Estimates for ideal, clean interfaces

surrogate r2SCAN+rVV10 run on P31c Ge3N4(10-10) on Fm-3m PbF2(110) finished: ideal work of separation = 1.3 J/m²
surrogate r2SCAN+rVV10 run on rhombohedral La4Ti3O12(0001) deposited on hexagonal K3P(10-10) finished: ideal work of separation = 1.16 J/m²